Q: What does ML-r2SCAN+rVV10 with HSE06 band edges give for Cr(110) deposited on BaSO4(001)?
A: The barrier height Φ_Bn is 3.25 eV.

Q: What does ML-r2SCAN+rVV10 with HSE06 band edges give for Ce(001) deposited on polar orthorhombic hafnia-structured HfO2(110)?
A: The barrier height Φ_Bn is 1.60 eV.

Q: What does ML-r2SCAN+rVV10 with HSE06 band edges give for Tl(0001) on LaAlO3(10−14) (rhombohedral perovskite structure)?
A: The barrier height Φ_Bn is 1.26 eV.

Q: What does ML-r2SCAN+rVV10 with HSE06 band edges give for Pt3Sn(111) deposited on Sr-terminated SrHfO3(101)?
A: The barrier height Φ_Bn is 2.94 eV.

Q: What does ML-r2SCAN+rVV10 with HSE06 band edges give for NiAl(110) deposited on SnO2(100)?
A: The barrier height Φ_Bn is -0.47 eV.

Task: estimate the ML-r2SCAN+rVV10 with HSE06 band edges result for Pb(111) deposited on BaF2(110).
Answer: barrier height Φ_Bn 3.76 eV

Task: estimate the ML-r2SCAN+rVV10 with HSE06 band edges result for Pb(111) deposited on BaO-terminated BaSnO3(001).
Answer: barrier height Φ_Bn -0.13 eV

Q: What does ML-r2SCAN+rVV10 with HSE06 band edges give for W(110) on CaMoO4(001) (scheelite structure)?
A: The barrier height Φ_Bn is 0.67 eV.